Learned estimates of DFT results for real and hypothetical materials (not first-principles results)

Q: What does ML-DFT (r2SCAN) give for Ga3Mn4Mo2 (P-3m1, trigonal)?
A: The ΔE_f is -0.08 eV/atom.

Q: What does ML-DFT (r2SCAN) give for MgCo6Zn6 (Immm)?
A: The ΔE_f is -0.04 eV/atom.